- antiperovskite Co<sub>3</sub>InN: ML-r2SCAN bulk modulus 208 GPa
- Ba<sub>2</sub>S<sub>2</sub>SiTe<sub>2</sub> in No. 11: ML-r2SCAN+rVV10 conduction-band effective mass 0.56 m0
- CuRhSe<sub>7</sub>Sr<sub>3</sub>Zr in No. 148: an ML model of an optimally tuned hybrid with spin-orbit coupling estimated E<sub>g</sub> 1.39 eV
- amorphous boron titanium silicon calcium oxide (B<sub>0.45</sub>Ti<sub>0.34</sub>Si<sub>0.13</sub>Ca<sub>0.08</sub>O<sub>1.695</sub>): ML-r2SCAN+rVV10 (remark: a learned potential made the glass) Young's modulus (Y) 64 GPa
- Cd<sub>2</sub>Mg<sub>4</sub>Mn<sub>5</sub>Ni<sub>4</sub>O<sub>20</sub> in No. 2: ML-r2SCAN+U+rVV10 bulk modulus 163 GPa
- Co<sub>3</sub>FeIrTh in No. 187: ML-r2SCAN enthalpy of formation -0.20 eV atom⁻¹
- C<sub>12</sub>H<sub>14</sub>Br<sub>2</sub>N<sub>2</sub>CoO in No. 2: ML-r2SCAN+rVV10 m<sub>h</sub> 17.3 m0
- LaO<sub>9</sub>V<sub>3</sub> in No. 11, substitutional Mo impurity at the vanadium site (Mo<sub>V</sub>): ML-DD-RSH-CAM (remark: further charges may be stable) trap level E<sub>t</sub> − E<sub>v</sub> (0/+1) 3.60 eV
- amorphous In58Sn20Zr12Te10 oxide: ML-r2SCAN+rVV10 (remark: a learned potential made the glass) Young's modulus (Y) 106 GPa
- Cu<sub>3</sub>Ni<sub>2</sub>O<sub>6</sub>Zn in No. 15: ML-r2SCAN+U (remark: without LO-TO splitting) highest-frequency Γ mode without LO–TO splitting 576 cm-1
- Al<sub>5</sub>As<sub>3</sub>S<sub>3</sub> in No. 7, substitutional C impurity at the As site (C<sub>As</sub>): an ML model of the study of a defect (r2SCAN+rVV10, against HSE06's band edges) (remark: further charges may be stable) defect formation energy E<sub>f</sub> (E<sub>F</sub> at midgap, most favorable chemical potentials) 1.05 eV
- Au alloyed with Zr (T = 400 K): ML-r2SCAN intergranular segregation free energy -0.24 eV